Estimates from a network trained on simulations.

Co(0001) coating on CaMoO<sub>4</sub>(112) by ML-r²SCAN+rVV10 (remark: this method failed a lab check) → work of separation 0.91 J/m2
monoclinic CuGaTeS in Cc, F substituting for Te, in the growth that favours it most by ML-r²SCAN with HSE06 band edges (remark: further charges may be stable) → E<sub>form</sub> (E<sub>F</sub> at midgap) 1.80 eV
orthorhombic TlAgTe(001)/cubic CaS(100), coincidence cell 2 by ML-r²SCAN+rVV10 with HSE06 band edges → E<sub>v</sub>(TlAgTe) - E<sub>v</sub>(CaS) 1.47 eV
PtTe<sub>2</sub>/1L-MoS<sub>2</sub> by ML-r²SCAN+rVV10 with HSE06 band edges (remark: this method failed a lab check) → E<sub>c</sub> − E<sub>F</sub> at the interface 0.35 eV
rhombohedral AsNb<sub>3</sub>(PO<sub>4</sub>)<sub>6</sub> in R3 by ML-r²SCAN+U and HSE06 → electronic contribution to the dielectric constant 3.33
rhombohedral Ho<sub>2</sub>BiS (01-18) surface in R-3m by ML-r2SCAN meta-GGA → electron work function 3.25 eV
monoclinic lithium dichromate (Li<sub>2</sub>Cr<sub>2</sub>O<sub>7</sub>) in C2/m, (100) surface, from the bulk band edges by ML-HSE06 hybrid DFT → ionisation energy 9.24 eV
monoclinic yttrium tantalate (YTaO<sub>4</sub>) in C2/c, Bi interstitial defect, in the growth that favours it most by ML-r²SCAN with HSE06 band edges (remark: further charges may be stable) → E<sub>form</sub> (E<sub>F</sub> at midgap) 4.21 eV